Output of a DFT surrogate for known or invented materials.

At the ML-r2SCAN+rVV10 with HSE06 band edges level, the TlBr(100)/RbHoO2(0001) heterojunction, fit 2 (remark: 4f levels left out) shows a VBO (TlBr − RbHoO2) of -0.91 eV. According to ML-r2SCAN+rVV10 with HSE06 band edges, 1L-MoSe2 in contact with PtTe (remark: this method failed a lab check) has an n-type Schottky barrier of 1.01 eV. At the ML-DFT-HSE06 level, Mg2Ag3HgF9 (Cmc21) shows a predicted energy gap of 2.79 eV. According to ML-DFT-r2SCAN, MgBe6N4 (#147) has a predicted energy gap of 0.13 eV. According to ML-r2SCAN+rVV10, the (010) surface of PtRuN8F24 (Amm2) has an IP of 8.17 eV. According to ML-DFT-r2SCAN, HfIr2Pt (#123) has a shear modulus of 170 GPa. At the ML-DFT-r2SCAN level, MgNiPdGa (F-43m) shows an ω_p of 7.21 eV. According to ML-DFT-r2SCAN, SrCaPt2Ga4 (#38) has an E_form of -0.80 eV/atom.